# ML estimates

## BaLaLiS3 (Pnma), (101) surface
ML-r²SCAN+rVV10 results
IP: 5.1 eV

## sodium antimony disulfide (No. 15), (001)-oriented surface
ML-r²SCAN+rVV10 results
IP: 5.0 eV

## BaZnVP2O8 (No. 2), (01-1)-oriented surface
ML-r²SCAN+U results
IP: 4.0 eV

## mercury gallium selenide (HgGa2Se3) (No. 51), (001)-oriented surface
ML-r²SCAN+rVV10 results
IP: 5.5 eV